Estimates for ideal, clean interfaces

- GaP(110) on top of Rb<sub>3</sub>AuO(110): surrogate r²SCAN+rVV10 interface separation energy 0.46 J/m²
- Pd(100) on top of HoTl(100): surrogate r²SCAN+rVV10 interface separation energy 4.57 J/m²
- Fm-3m Al(111) on Fm-3m Ir(100): surrogate r²SCAN+rVV10 interface separation energy 5.76 J/m²
- ThRh<sub>3</sub>(110) on top of YGe<sub>3</sub>(010): surrogate r²SCAN+rVV10 interface separation energy 4.45 J/m²
- fcc Co(100) on top of YSb(100): surrogate r²SCAN+rVV10 interface separation energy 2.2 J/m²
- R-3 ZnSnF6(01-12) on R-3 MgTiO3(01-12): surrogate r²SCAN+rVV10 interface separation energy 1.22 J/m²
- Zr<sub>3</sub>Si(100) on top of TbZn(100): surrogate r²SCAN+rVV10 interface separation energy 2.98 J/m²
- Pnma Cr3C2(100) on P63/mmc Mg(0001): surrogate r²SCAN+rVV10 interface separation energy 2.55 J/m²